Estimated by a model fitted to DFT

compound, functional, remark, separation work [J m⁻²]
Fm-3m Pd(111) on Pnma LaBO3(100), ML-estimated r2SCAN+rVV10, this method failed a lab check: work of separation, 1.19